# Estimates from a network trained on simulations (not calculations)

Q: What does ML-r²SCAN give for ZnGa2TiO6 (#146)?
A: The largest thin-film piezoelectric coefficient e31,f is 1.80 C/m2.

Q: What does ML-r²SCAN give for TiPd2Ni (#139)?
A: The plasmonic FOM (−Re ε/Im ε) at 633 nm is 0.00.